{"compound": "MgTlAgSnTe2S2", "space_group": "I-42m, no. 121", "method": "ML-HSE06", "predicted Eg [eV]": 1.36}
{"compound": "film of Li(110) (Im-3m) on ZrB2(0001) (P6/mmm), lattice match 2", "method": "ML-r2SCAN+rVV10", "remark": "this method failed a lab check", "work of separation per unit area [J/m2]": 3.82}
{"compound": "KAsP2O7", "space_group": "C2/c, no. 15", "system": "P-site Li", "method": "ML-r2SCAN with HSE06 band edges", "remark": "further charges may be stable", "charge-state transition level (0/-) referenced to the VBM [eV]": 2.06}
{"compound": "Ag8Ga7AlSe8S8", "space_group": "C2, no. 5", "method": "ML-HSE06", "ion-clamped dielectric constant": 6.27}